Predictions of a model fitted to DFT for known or invented materials

Within ML-r2SCAN+rVV10, FrCs2NbTe4 (I-42m) is found to have a conduction-band density-of-states effective mass of 1.26 m_0.